Estimates for ideal, clean interfaces

Crystal  Theory  Remark  Result
TiS2 (0001)/CuRhO2 (10-14) stack  ML-predicted r²SCAN+rVV10  -  work per unit area to separate the interface into two free surfaces 0.4 J m-2
Ce (001) on anatase-type TiO2 (101)  ML-predicted r²SCAN+rVV10  this method failed a lab check: a work of adhesion's change between two substrates  reversible work per unit area to separate the interface into two free surfaces 2.4 J m-2
cubic NbN (100)/NbO (110) stack  ML-predicted r²SCAN+rVV10  -  work per unit area to separate the interface into two free surfaces 1.8 J m-2
LaSb (100)/AgSbF6 (110) stack  ML-predicted r²SCAN+rVV10  this method failed a lab check: work of separation  work per unit area to separate the interface into two free surfaces 0.8 J m-2
Pm-3m TiTc(100) on I4/mmm Sr3Ti2O7(001)  ML-predicted r²SCAN+rVV10  this method failed a lab check: work of separation  work per unit area to separate the interface into two free surfaces 1.4 J m-2
SnO (001)/Cu2ZnSnS4 (001) stack  ML-predicted r²SCAN+rVV10  -  work per unit area to separate the interface into two free surfaces 0.7 J m-2
Ca3SnO (110)/CsAu (110) stack  ML-predicted r²SCAN+rVV10  -  work per unit area to separate the interface into two free surfaces 0.7 J m-2
Pm-3m TmTl(110) on Pm-3m YMg(100)  ML-predicted r²SCAN+rVV10  -  work per unit area to separate the interface into two free surfaces 2 J m-2
Sr3SiO (100)/cubic ZrO2 (110) stack  ML-predicted r²SCAN+rVV10  -  work per unit area to separate the interface into two free surfaces 1 J m-2
Fm-3m Li3Sb(111) on P63mc AlN(10-10)  ML-predicted r²SCAN+rVV10  -  work per unit area to separate the interface into two free surfaces 1.3 J m-2
Zr5Al3C (10-10)/TiAl (001) stack  ML-predicted r²SCAN+rVV10  -  work per unit area to separate the interface into two free surfaces 4 J m-2
Ti2O (01-11)/AlP (110) stack  ML-predicted r²SCAN+rVV10  this method failed a lab check: work of separation  work per unit area to separate the interface into two free surfaces 1.9 J m-2
TiN (001) on SnO2 (110)  ML-predicted r²SCAN+rVV10  this method failed a lab check: a work of adhesion's change between two substrates  reversible work per unit area to separate the interface into two free surfaces 2.1 J m-2
Ta3B2 (111)/ScVO4 (101) stack  ML-predicted r²SCAN+rVV10  this method failed a lab check: work of separation  work per unit area to separate the interface into two free surfaces 2.2 J m-2
Fm-3m DyH2(110) on Pm-3m CoGa(110)  ML-predicted r²SCAN+rVV10  -  work per unit area to separate the interface into two free surfaces 2 J m-2
ScAl3 (111)/Bi (0001) stack  ML-predicted r²SCAN+rVV10  -  work per unit area to separate the interface into two free surfaces 0.8 J m-2
Re(0001) on Si-ended Ti3SiC2(0001) (312 MAX structure)  ML-predicted r²SCAN+rVV10  this method has passed no lab check, and failed one on pairs that react  reversible work per unit area to separate the interface into two free surfaces 4.6 J m-2
R-3m KLaS2(0001) on P-421m BaSe3(001)  ML-predicted r²SCAN+rVV10  -  work per unit area to separate the interface into two free surfaces 0.3 J m-2
Pb (001) on polar orthorhombic hafnia-type ZrO2 (110)  ML-predicted r²SCAN+rVV10  this method failed a lab check: a work of adhesion's change between two substrates  reversible work per unit area to separate the interface into two free surfaces 0.6 J m-2
TiSi (001)/hexagonal ZnS (10-10) [4H polytype] stack  ML-predicted r²SCAN+rVV10  this method failed a lab check: work of separation  work per unit area to separate the interface into two free surfaces 1.3 J m-2
P4mm BaTiO3(100) on Pa-3 MgSe2(100)  ML-predicted r²SCAN+rVV10  -  work per unit area to separate the interface into two free surfaces 0.7 J m-2
Fm-3m Rh2P(110) on Fm-3m LaS(100)  ML-predicted r²SCAN+rVV10  -  work per unit area to separate the interface into two free surfaces 2.1 J m-2
V2GaC (0001)/TiRu (100) stack  ML-predicted r²SCAN+rVV10  -  work per unit area to separate the interface into two free surfaces 5.1 J m-2
Cu (111) on SrF2 (111)  ML-predicted r²SCAN+rVV10  this method failed a lab check: a work of adhesion's change between two substrates  reversible work per unit area to separate the interface into two free surfaces 0.4 J m-2
Hf5Te4 (100)/HgPo (110) stack  ML-predicted r²SCAN+rVV10  -  work per unit area to separate the interface into two free surfaces 1.2 J m-2
I4/mcm Nb5Ge3(211) on Pm-3m TbZn(100)  ML-predicted r²SCAN+rVV10  -  work per unit area to separate the interface into two free surfaces 3.2 J m-2
LaPt2 (110)/Mg2Si (110) stack  ML-predicted r²SCAN+rVV10  this method failed a lab check: work of separation  work per unit area to separate the interface into two free surfaces 2.3 J m-2
PtGe (011)/Cu6Sn5 (001) stack  ML-predicted r²SCAN+rVV10  -  work per unit area to separate the interface into two free surfaces 2 J m-2
CeO2 (111)/ZnO (0001)B stack  ML-predicted r²SCAN+rVV10  -  work per unit area to separate the interface into two free surfaces 1.4 J m-2
Pt2Si (101)/Hf2Ge (112) stack  ML-predicted r²SCAN+rVV10  -  work per unit area to separate the interface into two free surfaces 3.7 J m-2
CuInO2 (11-20)/PbClF (001) stack  ML-predicted r²SCAN+rVV10  -  work per unit area to separate the interface into two free surfaces 0.4 J m-2
RuAl (110) on HfSi2 (101)  ML-predicted r²SCAN+rVV10  this method has passed no lab check, and failed one on pairs that react  reversible work per unit area to separate the interface into two free surfaces 3.6 J m-2